Approximate values from a learned model for real and hypothetical materials (not first-principles results).

| compound | method | remark | result |
|---|---|---|---|
| K0.5Na0.5Nb0.75Sb0.25O3/AgNb0.25Sb0.75O3 on KTaO3(001) | an ML model of a dielectric-dependent hybrid+SOC | this method failed a lab check | E<sub>v</sub>(K<sub>0.5</sub>Na<sub>0.5</sub>Nb<sub>0.75</sub>Sb<sub>0.25</sub>O<sub>3</sub>) - E<sub>v</sub>(AgNb<sub>0.25</sub>Sb<sub>0.75</sub>O<sub>3</sub>) -0.69 eV |
| junction between NaTaO<sub>3</sub> and LaAl<sub>x</sub>Lu<sub>1−x</sub>O<sub>3</sub> (x = 0.5) grown on BaTiO<sub>3</sub>(001) | an ML model of a dielectric-dependent hybrid+SOC | this method failed a lab check | E<sub>v</sub>(NaTaO<sub>3</sub>) - E<sub>v</sub>(LaAl<sub>0.5</sub>Lu<sub>0.5</sub>O<sub>3</sub>) -0.27 eV |
| junction between Ba<sub>x</sub>Pb<sub>1−x</sub>HfO<sub>3</sub> (x = 0.5) and LaScO<sub>3</sub> grown on SrTiO<sub>3</sub>(001) | an ML model of a dielectric-dependent hybrid+SOC | this method failed a lab check | E<sub>v</sub>(Ba<sub>0.5</sub>Pb<sub>0.5</sub>HfO<sub>3</sub>) - E<sub>v</sub>(LaScO<sub>3</sub>) 0.50 eV |
| Ba0.5Sr0.5HfO3/BiScO3 on KNb0.5Sb0.5O3(001) | an ML model of a dielectric-dependent hybrid+SOC | this method failed a lab check | E<sub>v</sub>(Ba<sub>0.5</sub>Sr<sub>0.5</sub>HfO<sub>3</sub>) - E<sub>v</sub>(BiScO<sub>3</sub>) -1.27 eV |
| NaTaO3/PbZr0.5Ti0.5O3 on KNbO3(001) | an ML model of a dielectric-dependent hybrid+SOC | this method failed a lab check | E<sub>v</sub>(NaTaO<sub>3</sub>) - E<sub>v</sub>(PbZr<sub>0.5</sub>Ti<sub>0.5</sub>O<sub>3</sub>) -1.07 eV |
| junction between PbTiO<sub>3</sub> and LaScO<sub>3</sub> grown on CaHfO<sub>3</sub>(001) | an ML model of a dielectric-dependent hybrid+SOC | this method failed a lab check | E<sub>v</sub>(PbTiO<sub>3</sub>) - E<sub>v</sub>(LaScO<sub>3</sub>) 1.09 eV |
| junction between K<sub>x</sub>Na<sub>1−x</sub>TaO<sub>3</sub> (x = 0.5) and CaHf<sub>x</sub>Ti<sub>1−x</sub>O<sub>3</sub> (x = 0.75) grown on SrTiO<sub>3</sub>(001) | an ML model of a dielectric-dependent hybrid+SOC | this method failed a lab check | E<sub>v</sub>(K<sub>0.5</sub>Na<sub>0.5</sub>TaO<sub>3</sub>) - E<sub>v</sub>(CaHf<sub>0.75</sub>Ti<sub>0.25</sub>O<sub>3</sub>) -0.01 eV |
| junction between Ba<sub>0.5</sub>Pb<sub>0.5</sub>Hf<sub>0.75</sub>Ti<sub>0.25</sub>O<sub>3</sub> and KTa<sub>x</sub>Sb<sub>1−x</sub>O<sub>3</sub> (x = 0.5) grown on KTaO<sub>3</sub>(001) | an ML model of a dielectric-dependent hybrid+SOC | this method failed a lab check | E<sub>v</sub>(Ba<sub>0.5</sub>Pb<sub>0.5</sub>Hf<sub>0.75</sub>Ti<sub>0.25</sub>O<sub>3</sub>) - E<sub>v</sub>(KTa<sub>0.5</sub>Sb<sub>0.5</sub>O<sub>3</sub>) 1.19 eV |
| junction between KTa<sub>x</sub>Nb<sub>1−x</sub>O<sub>3</sub> (x = 0.5) and BaTiO<sub>3</sub> grown on Ba<sub>0.5</sub>Pb<sub>0.5</sub>TiO<sub>3</sub>(001) | an ML model of a dielectric-dependent hybrid+SOC | this method failed a lab check | E<sub>v</sub>(KTa<sub>0.5</sub>Nb<sub>0.5</sub>O<sub>3</sub>) - E<sub>v</sub>(BaTiO<sub>3</sub>) -0.32 eV |
| β-Al1.25In0.25Ga0.5O3/β-Al1.25Ga0.75O3 on β-Ga2O3(001) | an ML model of a dielectric-dependent hybrid+SOC | this method failed a lab check | E<sub>v</sub>(β-Al<sub>1.25</sub>In<sub>0.25</sub>Ga<sub>0.5</sub>O<sub>3</sub>) - E<sub>v</sub>(β-Al<sub>1.25</sub>Ga<sub>0.75</sub>O<sub>3</sub>) -0.01 eV |
| junction between Sr<sub>0.5</sub>Pb<sub>0.5</sub>Hf<sub>0.5</sub>Sn<sub>0.5</sub>O<sub>3</sub> and KTaO<sub>3</sub> grown on SrTiO<sub>3</sub>(001) | an ML model of a dielectric-dependent hybrid+SOC | this method failed a lab check | E<sub>v</sub>(Sr<sub>0.5</sub>Pb<sub>0.5</sub>Hf<sub>0.5</sub>Sn<sub>0.5</sub>O<sub>3</sub>) - E<sub>v</sub>(KTaO<sub>3</sub>) 1.02 eV |
| junction between β-Al<sub>x</sub>In<sub>1−x</sub>GaO<sub>3</sub> (x = 0.75) and β-(In<sub>x</sub>Ga<sub>1−x</sub>)<sub>2</sub>O<sub>3</sub> (x = 0.25) grown on β-Ga<sub>2</sub>O<sub>3</sub>(001) | an ML model of a dielectric-dependent hybrid+SOC | this method failed a lab check | E<sub>v</sub>(β-Al<sub>0.75</sub>In<sub>0.25</sub>GaO<sub>3</sub>) - E<sub>v</sub>(β-In<sub>0.5</sub>Ga<sub>1.5</sub>O<sub>3</sub>) -0.16 eV |
| junction between Sr<sub>0.5</sub>Pb<sub>0.5</sub>Hf<sub>0.75</sub>Ge<sub>0.25</sub>O<sub>3</sub> and SrZr<sub>x</sub>Sn<sub>1−x</sub>O<sub>3</sub> (x = 0.25) grown on PrScO<sub>3</sub>(001) | an ML model of a dielectric-dependent hybrid+SOC | this method failed a lab check | E<sub>v</sub>(Sr<sub>0.5</sub>Pb<sub>0.5</sub>Hf<sub>0.75</sub>Ge<sub>0.25</sub>O<sub>3</sub>) - E<sub>v</sub>(SrZr<sub>0.25</sub>Sn<sub>0.75</sub>O<sub>3</sub>) 1.33 eV |
| K0.5Na0.5TaO3/BiGa0.5In0.5O3 on SrHfO3(001) | an ML model of a dielectric-dependent hybrid+SOC | this method failed a lab check | E<sub>v</sub>(K<sub>0.5</sub>Na<sub>0.5</sub>TaO<sub>3</sub>) - E<sub>v</sub>(BiGa<sub>0.5</sub>In<sub>0.5</sub>O<sub>3</sub>) -0.63 eV |
| junction between β-(Al<sub>x</sub>Ga<sub>1−x</sub>)<sub>2</sub>O<sub>3</sub> (x = 0.375) and β-(Al<sub>x</sub>Ga<sub>1−x</sub>)<sub>2</sub>O<sub>3</sub> (x = 0.625) grown on β-Al<sub>0.25</sub>In<sub>0.25</sub>Ga<sub>1.5</sub>O<sub>3</sub>(010) | an ML model of a dielectric-dependent hybrid+SOC | this method failed a lab check | E<sub>v</sub>(β-Al<sub>0.75</sub>Ga<sub>1.25</sub>O<sub>3</sub>) - E<sub>v</sub>(β-Al<sub>1.25</sub>Ga<sub>0.75</sub>O<sub>3</sub>) 0.10 eV |
| β-AlGaO3/β-Ga2O3 on β-Al1.25Ga0.75O3(001) | an ML model of a dielectric-dependent hybrid+SOC | this method failed a lab check | E<sub>v</sub>(β-AlGaO<sub>3</sub>) - E<sub>v</sub>(β-Ga<sub>2</sub>O<sub>3</sub>) -0.12 eV |